A fitted model's guesses (not calculations):

crystal & space group & functional & G-modulus [GPa] \\
\hline
Pr2MoO6 & P3 & ML-DFT-r2SCAN & 48.9 \\